# Learned estimates of DFT results for possibly hypothetical materials (not calculations)

At the ML-r²SCAN on a learned potential's paths level, V migration by the interstitial mechanism in V (P63/mmc) (path: the easiest) shows a barrier height for migration of 0.11 eV.
At the ML-r²SCAN on a learned potential's paths level, C migration by the interstitial mechanism in CAlO3 (Pm-3m) (charge: 3, path: the easiest) shows a barrier height for migration of 0.85 eV.
At the ML-HSE06 on a learned potential's paths level, Sr diffusing interstitially in Sr3Pt2O7 (Cmcm, no. 63) (ion charge: 2, path: the easiest) shows a barrier height for migration of 1.26 eV.
According to ML-HSE06 on a learned potential's paths, Sc vacancy diffusion in Sc2Bi6Te9O3 (Ia-3, no. 206) (ion charge: 3, path: the easiest) has a barrier height for migration of 1.84 eV.